These calculated values have been blurred a little, so none is exact

{"compound": "monoclinic zirconium(IV) oxide", "system": "palladium interstitial migration, +2 charge state", "method": "approximate r²SCAN", "migration energy barrier Em parallel to the (1 0 0) plane [eV]": 2.98}